Estimates for ideal, clean interfaces

CuS2(110) [Pa-3]/RuSi(110) [P213] interface | ML-r2SCAN+rVV10 (remark: this method failed a lab check: work of separation) | work of separation 2 J/m²
PtGe(011) [Pnma]/Ti3Al(10-10) [P63/mmc] interface | ML-r2SCAN+rVV10 | work of separation 3.2 J/m²
TiSi2(111) [Fddd]/Ca2Si(001) [Pnma] interface | ML-r2SCAN+rVV10 (remark: this method failed a lab check: work of separation) | work of separation 1.6 J/m²
CoSi2(111) [Fm-3m]/BaTiO3(110) [P4mm] interface | ML-r2SCAN+rVV10 (remark: this method failed a lab check: work of separation) | work of separation 1.4 J/m²
ZrO2(110) [Pca21]/MgNb2O6(010) [Pbcn] interface | ML-r2SCAN+rVV10 | work of separation 2 J/m²
LaGa2(10-11) [P6/mmm]/SrP(10-10) [P-62m] interface | ML-r2SCAN+rVV10 (remark: this method failed a lab check: work of separation) | work of separation 1.4 J/m²
CdCl2(0001) [R-3m]/NaCl(100) [Fm-3m] interface | ML-r2SCAN+rVV10 | work of separation 0.2 J/m²
Nb3Au(111) [Pm-3n]/CoSn2(100) [I4/mcm] interface | ML-r2SCAN+rVV10 | work of separation 3.1 J/m²
Zn(0001) [P63/mmc]/ZnCN2(110) [I-42d] interface | ML-r2SCAN+rVV10 (remark: this method failed a lab check: work of separation) | work of separation 0.4 J/m²
AgScSe2(10-10) [P-3m1]/Ag2BaSnS4(010) [I222] interface | ML-r2SCAN+rVV10 | work of separation 0.8 J/m²
Fm-3m Pt(110) on F-43m TiNiSn(110) | ML-r2SCAN+rVV10 (remark: this method failed a lab check: work of separation) | work of separation 4.4 J/m²
C2/c BiO2(100) on I4mm BaSrTi2O6(100) [perovskite (110)] | ML-r2SCAN+rVV10 | work of separation 0.8 J/m²
Nd2O3(0001) [P-3m1]/ScCl3(0001) [R-3] interface | ML-r2SCAN+rVV10 | work of separation 0.3 J/m²
MnPt(001) [P4/mmm]/Li(110) [Im-3m] interface | ML-r2SCAN+rVV10 | work of separation 2.8 J/m²
Mo(110) on ReO3(110) (rhenium trioxide structure) | ML-r2SCAN+rVV10 (remark: this method has passed no lab check, and failed one on pairs that react) | work of separation 2.5 J/m²
P63/mmc Cr2AlC(0001) on Fm-3m CaSe(100) | ML-r2SCAN+rVV10 (remark: this method failed a lab check: work of separation) | work of separation 1.4 J/m²